Estimates, from a fitted model

# ML-estimated fundamental gap [electron-volts]; ML-estimated bulk modulus [GPa]; ML-estimated thermal conductivity [W/(m K)]; ML-estimated highest zone-center phonon frequency [cm^-1]
TaPbCl7 3.4 16 0.67 381
LiBiSe2 0.21 40 0.81 218
SbOBr0.9Cl0.1 2.9 25 1.13 579